rhombohedral ordered Na₀.₂₅Rb₀.₇₅Au (R-3m) by ML-DFT (r2SCAN) -> effective mass of electrons 0.233 m₀
orthorhombic cadmium metaphosphate (Fmm2) by ML-DFT (r2SCAN) -> effective mass of electrons 0.51 m₀
trigonal KAcS₂ (P3) by ML-HSE06 with spin–orbit coupling -> effective mass of electrons 0.62 m₀
rhombohedral PaHTeSe (R3m) by ML-r2SCAN+rVV10 -> effective mass of electrons 6.8 m₀
monoclinic Sc₂GaAlO₆ (P2₁/c) by ML-DFT (r2SCAN) -> effective mass of electrons 3.3 m₀
orthorhombic AlGe₃N₅ (Cmc2₁) by ML-DFT (r2SCAN) -> effective mass of electrons 0.29 m₀
Rb2KBr3 (Immm) by ML-r2SCAN+rVV10 -> effective mass of electrons 0.38 m₀
monoclinic Hf₃USe₃Br₂O₂₀ (P2₁/m) by ML-DFT (r2SCAN) -> effective mass of electrons 28 m₀
trigonal K₂Si₄Sn₂O₁₃ (P321) by ML-r2SCAN+rVV10 -> effective mass of electrons 0.50 m₀
triclinic Na₄Ta₄Co₃GeO₁₆ (P-1) by ML-r2SCAN+U+rVV10 -> effective mass of electrons 4.5 m₀
SrPbS2 (P4/mmm) by ML-r2SCAN, over all directions -> effective mass of electrons 0.180 m₀
monoclinic Sr₂Li₅LuCd₂Br₁₆ (C2/c) by ML-r2SCAN+rVV10 -> effective mass of electrons 0.53 m₀
orthorhombic HfMg₅Cu₃O₁₀ (Iba2) by ML-DFT (r2SCAN) -> effective mass of electrons 3.1 m₀
triclinic Ag₂OF₃ (P-1) by ML-r2SCAN+rVV10 -> effective mass of electrons 3.4 m₀
triclinic Er₂CuGe₄O₁₂ (P-1) by ML-r2SCAN+U -> effective mass of electrons 11.9 m₀
monoclinic Rb₃BaCu₇S₆ (C2/m) by ML-DFT (r2SCAN) -> effective mass of electrons 0.44 m₀
monoclinic Sr₆Y₆ScInO₁₈ (P2₁/m) by ML-DFT (r2SCAN) -> effective mass of electrons 0.62 m₀
orthorhombic La₃EuO₄Br₄ (Pmm2) by ML-DFT (r2SCAN) -> effective mass of electrons 11.2 m₀
orthorhombic Sr₄YPO₈ (Cmmm) by ML-r2SCAN+U -> effective mass of electrons 0.60 m₀
RbGa3Mo3O14 (P-3m1) by ML-DFT (r2SCAN) -> effective mass of electrons 7.0 m₀
rhombohedral Cs₃K₈Sc₄TlF₂₄ (R-3) by ML-DFT (r2SCAN) -> effective mass of electrons 5.5 m₀
monoclinic Na₄PtGeO₆ (C2) by ML-DFT (r2SCAN) -> effective mass of electrons 2.71 m₀
tetragonal KAgS (P4/nmm) by ML-r2SCAN+rVV10 -> effective mass of electrons 0.273 m₀
monoclinic Sr₂PaScSb₄ (P2/m) by ML-r2SCAN+rVV10 -> effective mass of electrons 0.67 m₀